Surrogate-model predictions

ferroelectric orthorhombic HfO<sub>2</sub>, complex formed by W substituting for Hf and W substituting for Hf (WHf–WHf) by ML-hybrid DFT (HSE06) => binding energy (positive if they attract) (Fermi level at the conduction band's bottom) -2.06 eV